{"compound": "SrCa3Ti4O12", "space_group": "Pm", "method": "ML-HSE06 hybrid DFT", "predicted bandgap [eV]": 3.80}
{"compound": "non-crystalline La2O3/Y2O3-doped SiO2 (8.1 mol% La2O3 and 7.5 mol% Y2O3)", "method": "ML-r2SCAN+rVV10", "remark": "a learned potential made the glass", "E_form [eV atom⁻¹]": -3.21}
{"compound": "CdSn2O2F2", "space_group": "Pm", "method": "ML-r2SCAN+rVV10", "effective mass of electrons [m₀]": 0.70}
{"compound": "andalusite (Al2SiO5)", "system": "Zn(i)", "method": "an ML model of the study of a defect (r2SCAN, against HSE06's band edges)", "remark": "further charges may be stable", "ΔE_f of the defect at midgap under optimal growth conditions for its formation [eV]": 1.70}
{"compound": "Sc2Rh3Ge5(001) slab", "space_group": "C2/c", "method": "ML-DFT (PBEsol)", "electron work function [eV]": 4.52}
{"compound": "Ir(001) in contact with V-terminated V2AlC(0001) (211 MAX type)", "method": "ML-r2SCAN+rVV10", "remark": "this method failed a lab check", "separation work [J/m2]": 6.59}
{"compound": "film of Al3Au on amorphous SiO2", "method": "ML-r2SCAN meta-GGA", "remark": "a learned potential made the glass", "unrelaxed work of separation [J/m2]": 0.86}
{"compound": "film of orthorhombic Ca3GeO(001) on cubic Ge(110)", "method": "ML-r2SCAN+rVV10 with HSE06 band edges", "valence band lineup (Ca3GeO measured from Ge) [eV]": 0.12}
{"compound": "Li8Ho3Si3Pd21", "space_group": "C2/m", "method": "ML-r2SCAN meta-GGA", "formation energy per atom [eV atom⁻¹]": -0.67}
{"compound": "K3CrF6", "space_group": "Fm-3m", "method": "ML-r2SCAN+U", "m_h* [m₀]": 38}
{"compound": "bilayer ZrHfS4", "method": "ML-r2SCAN+rVV10", "remark": "this method failed a lab check", "work of adhesion (W_ad) [J/m2]": 0.274}
{"compound": "Ni14Sn7I2O33", "space_group": "Fdd2", "system": "oxygen vacancy migration, ion charge: -2, path: the easiest", "method": "ML-HSE06 on a learned potential's paths", "migration barrier E_m [eV]": 1.23}
{"compound": "CaGa3(100) slab", "space_group": "Pm-3m", "method": "ML-r2SCAN+rVV10", "surface formation energy [J/m2]": 0.85}
{"compound": "Nb4GaFe9Si2C2", "space_group": "P4mm", "method": "ML-r2SCAN meta-GGA", "shear modulus [GPa]": 102}
{"compound": "BaMg2Si2O7", "space_group": "C2/c", "method": "ML-r2SCAN, quasi-harmonic to first order", "average linear CTE at 300 K (r2SCAN) [×10⁻⁶ K⁻¹]": 10.7}
{"compound": "BaCa2Mg2S5", "space_group": "C2/c", "method": "ML-r2SCAN and r2SCAN+rVV10", "ε_s": 11.6}